HfCaO [No. 129]
functional: ML-r²SCAN+rVV10
longitudinal speed of sound: 4.96 km s⁻¹

Ni2Ca3O10 [No. 210]
functional: ML-r2SCAN meta-GGA
longitudinal speed of sound: 6.58 km s⁻¹

Zr3Sn3Sb6Rh5 [No. 63]
functional: ML-r2SCAN meta-GGA
longitudinal speed of sound: 4.71 km s⁻¹

Cr3Ta4 [No. 139]
functional: ML-r2SCAN meta-GGA
longitudinal speed of sound: 4.77 km s⁻¹

Zn11Ni6Pt8Au [Imm2]
functional: ML-r2SCAN meta-GGA
longitudinal speed of sound: 4.44 km s⁻¹

ordered Ba0.5Sr0.5Mg2 [No. 216]
functional: ML-r2SCAN meta-GGA
longitudinal speed of sound: 4.07 km s⁻¹

In4PtMg [No. 140]
functional: ML-r2SCAN meta-GGA
longitudinal speed of sound: 3.54 km s⁻¹

GaCaTeO6 [No. 163]
functional: ML-r2SCAN meta-GGA
longitudinal speed of sound: 5.84 km s⁻¹

HfCaSr4Te2Se3S2 [No. 5]
functional: ML-r²SCAN+rVV10
longitudinal speed of sound: 4.19 km s⁻¹

ZnGaNi4Sc2 [No. 123]
functional: ML-r2SCAN meta-GGA
longitudinal speed of sound: 5.26 km s⁻¹

ZnGa6Si2S14 [No. 143]
functional: ML-r2SCAN meta-GGA
longitudinal speed of sound: 4.55 km s⁻¹

PdTcHf2 [No. 123]
functional: ML-r2SCAN meta-GGA
longitudinal speed of sound: 4.54 km s⁻¹

AuGd8Si2 [No. 12]
functional: ML-r2SCAN meta-GGA
longitudinal speed of sound: 3.22 km s⁻¹

Ag2Sn2B4O11 [I41/a]
functional: ML-r2SCAN meta-GGA
longitudinal speed of sound: 5.78 km s⁻¹

ordered CaSe1.5Te0.5 [No. 1]
functional: ML-r²SCAN+rVV10
longitudinal speed of sound: 3.89 km s⁻¹

AlH [No. 194]
functional: ML-r2SCAN meta-GGA
longitudinal speed of sound: 7.56 km s⁻¹

MnCaTl2O6 [No. 89]
functional: ML-r²SCAN+U
longitudinal speed of sound: 5.13 km s⁻¹

IrGa2BaO6 [No. 5]
functional: ML-r²SCAN+U
longitudinal speed of sound: 4.63 km s⁻¹

yttrium iridate [No. 227]
functional: ML-r2SCAN meta-GGA
longitudinal speed of sound: 6.34 km s⁻¹

Dy6ZnFe4Sn15Rh9 [P3m1]
functional: ML-r2SCAN meta-GGA
longitudinal speed of sound: 4.16 km s⁻¹

Mo7Cr8SbF48 [No. 148]
functional: ML-r²SCAN+U
longitudinal speed of sound: 4.17 km s⁻¹

gallium tantalate [No. 14]
functional: ML-r2SCAN meta-GGA
longitudinal speed of sound: 6.81 km s⁻¹

Ca2AuZn5 [Imm2]
functional: ML-r2SCAN meta-GGA
longitudinal speed of sound: 3.68 km s⁻¹

Li2V4H21C7N3O17 [No. 115]
functional: ML-r²SCAN+rVV10
longitudinal speed of sound: 4.97 km s⁻¹

CdCa2SeS2 [No. 36]
functional: ML-r²SCAN+rVV10
longitudinal speed of sound: 4.37 km s⁻¹

calcium thiogallate [No. 4]
functional: ML-r2SCAN meta-GGA
longitudinal speed of sound: 4.64 km s⁻¹

Rh15Ru4Ni5Mn6 [No. 1]
functional: ML-r2SCAN meta-GGA
longitudinal speed of sound: 5.79 km s⁻¹

Bi2V3Te6 [P63/mcm]
functional: ML-r2SCAN meta-GGA
longitudinal speed of sound: 3.17 km s⁻¹

Pt9TaMg2 [No. 123]
functional: ML-r2SCAN meta-GGA
longitudinal speed of sound: 4.46 km s⁻¹

Sn2Zr [No. 180]
functional: ML-r2SCAN meta-GGA
longitudinal speed of sound: 4.78 km s⁻¹

Au3Ni4La2Si [No. 115]
functional: ML-r2SCAN meta-GGA
longitudinal speed of sound: 3.79 km s⁻¹

BiHfS [No. 129]
functional: ML-r2SCAN meta-GGA
longitudinal speed of sound: 3.31 km s⁻¹